- tungsten mononitride (WN) (space group Pm-3m, #221): ML-r²SCAN K/μ 1.52
- ScZn₈Ge₂ (space group C2/m, #12): ML-r²SCAN K/μ 2.95
- Ca₂Fe₆Sn (space group Fmm2, #42): ML-r²SCAN K/μ 2.11
- CaY₂Sn₃ (space group P4/mmm, #123): ML-r²SCAN K/μ 2.43
- RhCuPtIr (space group Pmmm, #47): ML-r²SCAN K/μ 2.29
- FeNi₂PdN (space group P4/mmm, #123): ML-r²SCAN K/μ 2.65
- Ca₃Al₅FeCo₁₀Si₄ (space group Cm, #8): ML-r²SCAN K/μ 1.58
- Ca₂PtIr₃In₄ (space group P-4m2, #115): ML-r²SCAN K/μ 4.59
- ReCo (space group Cm, #8): ML-r²SCAN K/μ 2.11
- HgSb₂N₄ (space group C2/m, #12): ML-r2SCAN+rVV10 K/μ 1.83
- La₂MnGa (space group P4/nmm, #129): ML-r²SCAN K/μ 1.80
- La₁₂Sb₆Te₁₀Pd₅Au₆ (space group Cm, #8): ML-r²SCAN K/μ 2.30
- CaAl₃Fe₄O₁₂ (space group Im-3, #204): ML-r2SCAN+U K/μ 1.92
- Mg₂Ta₂O₇ (space group P2₁, #4): ML-r²SCAN K/μ 1.80
- ErGa₃H₆Br₆ (space group P-1, #2): ML-r²SCAN K/μ 1.72
- Na16Tb7Yb (space group P63/mmc): ML-r²SCAN K/μ 1.73